According to ML-r2SCAN+rVV10, a film of CaF2-type NiSi2(111) on TiSi2(001) [Fddd] (remark: this method failed a lab check) has a work of separation (WoS) of 2.66 J/m².

According to ML-r2SCAN+rVV10, a film of tetragonal CoSn2(110) on orthorhombic Cu2CdGeS4(010) (remark: this method failed a lab check) has a work of separation (WoS) of 0.77 J/m².

According to ML-r2SCAN+rVV10, R-3m RbErS2(10-14) on Pm-3m SrZrO3(100), fit 4 (remark: this method failed a lab check) has a work of separation (WoS) of 1.49 J/m².

At the ML-r2SCAN+rVV10 level, a film of tetragonal ZnSnAs2(100) on B3 AlSb(100), coincidence cell 2 (remark: this method failed a lab check) shows a work of separation (WoS) of 1.60 J/m².

At the ML-r2SCAN+rVV10 level, a film of B1 ErAs(100) on hexagonal WSe2(0001) (remark: this method failed a lab check) shows a work of separation (WoS) of 0.42 J/m².

According to ML-r2SCAN+rVV10, a film of cubic ScPt(110) on tetragonal PbClF(001) (remark: this method failed a lab check) has a work of separation (WoS) of 0.78 J/m².

According to ML-r2SCAN+rVV10, a film of tetragonal La2Pd2O5(100) on orthorhombic SrSn(010) (remark: this method failed a lab check) has a work of separation (WoS) of 1.57 J/m².

At the ML-r2SCAN+rVV10 level, a film of half-Heusler NbFeSb(110) on tetragonal ZnSiAs2(110) (remark: this method failed a lab check) shows a work of separation (WoS) of 2.26 J/m².

At the ML-r2SCAN+rVV10 level, Im-3m Cr(100) on R-3c InF3(01-12), fit 3 (remark: this method failed a lab check) shows a work of separation (WoS) of 1.83 J/m².

According to ML-r2SCAN+rVV10, a film of hexagonal Zn(0001) on monoclinic Ga2O3(100) (remark: this method failed a lab check) has a work of separation (WoS) of 0.50 J/m².

At the ML-r2SCAN+rVV10 level, a film of cubic CdF2(110) on orthorhombic PbTiO3(100) (remark: this method failed a lab check) shows a work of separation (WoS) of 1.32 J/m².

According to ML-r2SCAN+rVV10, P-4m2 AlInP2(112) [zincblende (110)] on F-43m ZnS(110) (remark: this method failed a lab check) has a work of separation (WoS) of 1.64 J/m².